Estimates from a network trained on simulations for materials that may not exist (not calculations):

With ML-r2SCAN+rVV10, we obtain for a film of Ca(111) on La2O3(0001) (remark: this method failed a lab check) a work of separation (WoS) of 0.86 J/m².

With ML-r2SCAN with HSE06 band edges, we obtain for LaZn5 on AlGaN2(000-1) (remark: this method failed a lab check) an Ec − EF at the interface of 2.14 eV.

With ML-DFT (r2SCAN), we obtain for antimony dissolved at low concentration in bcc Nb a dissolution energy from the elemental solute of -1.06 eV.

With ML-DFT (r2SCAN), we obtain for Mg2Rh9Ir [P4/mmm] a compression modulus of 222 GPa.

With ML-DFT (r2SCAN), we obtain for the (10-1) face of K4MgP14 [P2/c] a surface energy per unit area of 0.19 J/m².

With ML-r2SCAN+rVV10, we obtain for Bi(0001) on VB(101) (CrB structure) (remark: this method failed a lab check) a work of separation (WoS) of 1.39 J/m².

With ML-DFT (r2SCAN), we obtain for amorphous B45Al41Y14 oxide (remark: a learned potential made the glass) a static relative permittivity of 7.6.

With ML-DFT (r2SCAN), we obtain for a-Sc0.73Si0.27OxNy (N/(N+O) = 0.14) (remark: a learned potential made the glass) a static relative permittivity of 15.7.